Values estimated by a neural network (not simulated directly).

With ML-DD-r2SCANH with spin-orbit coupling, we obtain for monoclinic Sn2Al3F17 [C2] an estimated E_gap of 10.53 eV.

With ML-DFT (r2SCAN), we obtain for amorphous Si64Y26Ti10 oxynitride with 14% N (remark: a learned potential made the glass) an energy of formation (E_form) of -2.88 eV per atom.